Estimates, from a fitted model

# ML-estimated bandgap [eV]; ML-estimated average volume per atom [Å³ per atom]; ML-estimated fusion temperature [K]
Ag2ZrF2Se1.98Te0.02O6, 3.13 14.1 860
Zr0.99Hf0.01S1.51Se0.49, 1.55 23 1600
CoBiSO, 0.82 16.7 1200
Ag2RbP3Se6, 2.09 26 780
Al5AgTe8, 1.92 31 1200
Li3ZnB5O10, 4.69 9.5 1100
GaAs0.98N0.02, 1.27 22 1400
HgYKSe3, 2.41 28 1200